Approximate values from a learned model for materials that may not exist

Al0.5625Ga0.4375As0.0625Sb0.9375/In0.6875Al0.3125As0.375Sb0.625 on GaSb(001) was studied in ML-HSE06+SOC, where its estimated bandgap of Al0.5625Ga0.4375As0.0625Sb0.9375 equals 1.26 eV.
the AlAs1−xSbx (x = 0.1875)/In0.75Ga0.25As0.5P0.5 interface (substrate: InP(001)) was studied in ML-HSE06+SOC, where its estimated bandgap of AlAs0.8125Sb0.1875 equals 1.51 eV.
the Hg0.6875Zn0.1875Cd0.125Te/CdxMg1−xTe (x = 0.6875) interface (substrate: CdTe(001)) was studied in ML-HSE06+SOC, where its estimated bandgap of Hg0.6875Zn0.1875Cd0.125Te equals 0.179 eV.
the InAs/Al0.125Ga0.875As0.75P0.25 interface (substrate: Zn0.8125Cd0.1875S(110)) was studied in ML-HSE06+SOC, where its estimated bandgap of InAs equals 0.253 eV.
Within ML-HSE06+SOC, the GaAs1−xSbx (x = 0.1875)/ZnSe1−xTex (x = 0.5) interface (substrate: GaAs(001)) is found to have an estimated bandgap of GaAs0.8125Sb0.1875 of 0.99 eV.
Within ML-HSE06+SOC, the InAs1−xPx (x = 0.375)/InAs1−xSbx (x = 0.5) interface (substrate: InAs(001)) is found to have an estimated bandgap of InAs0.625P0.375 of 0.56 eV.
the InxGa1−xAs (x = 0.9375)/ZnSe1−xTex (x = 0.6875) interface (substrate: GaSb(001)) was studied in ML-HSE06+SOC, where its estimated bandgap of In0.9375Ga0.0625As equals 0.250 eV.
the InxGa1−xAs (x = 0.875)/GaAs1−xSbx (x = 0.875) interface (substrate: InP(110)) was studied in ML-HSE06+SOC, where its estimated bandgap of In0.875Ga0.125As equals 0.391 eV.
AlAs0.0625P0.9375/GaAs0.125P0.875 on GaAs(110) was studied in ML-HSE06+SOC, where its estimated bandgap of AlAs0.0625P0.9375 equals 2.00 eV.
Within ML-HSE06+SOC, the In0.5Al0.0625Ga0.4375As/Hg0.625Cd0.375S0.875Se0.125 interface (substrate: InP(001)) is found to have an estimated bandgap of In0.5Al0.0625Ga0.4375As of 0.75 eV.
Within ML-HSE06+SOC, the HgxZn1−xSe (x = 0.1875)/AlAs interface (substrate: InAs(001)) is found to have an estimated bandgap of Hg0.1875Zn0.8125Se of 0.99 eV.
Within ML-HSE06+SOC, the Si1−xGex (x = 0.90625)/Si1−xGex (x = 0.09375) interface (substrate: Si(001)) is found to have an estimated bandgap of Si0.09375Ge0.90625 of 0.513 eV.
InAs/In0.5Al0.25Ga0.25As on GaSb(001) was studied in ML-HSE06+SOC, where its estimated bandgap of InAs equals 0.257 eV.
the In0.375Ga0.625As0.8125Sb0.1875/HgxCd1−xS (x = 0.1875) interface (substrate: InP(001)) was studied in ML-HSE06+SOC, where its estimated bandgap of In0.375Ga0.625As0.8125Sb0.1875 equals 0.494 eV.
the In0.4375Al0.375Ga0.1875As/InxGa1−xP (x = 0.875) interface (substrate: InP(001)) was studied in ML-HSE06+SOC, where its estimated bandgap of In0.4375Al0.375Ga0.1875As equals 1.20 eV.
the Ge/AlxGa1−xAs (x = 0.3125) interface (substrate: Zn0.625Cd0.375Se(001)) was studied in ML-HSE06+SOC, where its estimated bandgap of Ge equals 0.416 eV.
the Hg0.25Mg0.75Se0.8125Te0.1875/AlAs1−xSbx (x = 0.875) interface (substrate: Al0.375Ga0.625Sb(001)) was studied in ML-HSE06+SOC, where its estimated bandgap of Hg0.25Mg0.75Se0.8125Te0.1875 equals 1.86 eV.
the AlxGa1−xAs (x = 0.5625)/GaSb interface (substrate: GaSb(001)) was studied in ML-HSE06+SOC, where its estimated bandgap of Al0.5625Ga0.4375As equals 0.69 eV.
the InxGa1−xP (x = 0.125)/GaP interface (substrate: AlAs0.1875P0.8125(001)) was studied in ML-HSE06+SOC, where its estimated bandgap of In0.125Ga0.875P equals 2.18 eV.
Within ML-HSE06+SOC, In0.5Ga0.5P/Al0.125Ga0.875As0.125P0.875 on Al0.1875Ga0.8125As(110) is found to have an estimated bandgap of In0.5Ga0.5P of 1.95 eV.
the InxGa1−xAs (x = 0.75)/In0.5Al0.25Ga0.25As interface (substrate: ZnSe(001)) was studied in ML-HSE06+SOC, where its estimated bandgap of In0.75Ga0.25As equals 0.474 eV.
Within ML-HSE06+SOC, the In0.125Al0.125Ga0.75As/ZnS0.5Se0.4375Te0.0625 interface (substrate: GaAs(001)) is found to have an estimated bandgap of In0.125Al0.125Ga0.75As of 1.29 eV.
the Si1−xGex (x = 0.90625)/InxAl1−xP (x = 0.25) interface (substrate: Si0.5Ge0.5(001)) was studied in ML-HSE06+SOC, where its estimated bandgap of Si0.09375Ge0.90625 equals 0.76 eV.
Within ML-HSE06+SOC, the ZnxCd1−xSe (x = 0.6875)/Zn0.5625Cd0.1875Mg0.25S0.3125Se0.6875 interface (substrate: InAs0.4375P0.5625(001)) is found to have an estimated bandgap of Zn0.6875Cd0.3125Se of 1.66 eV.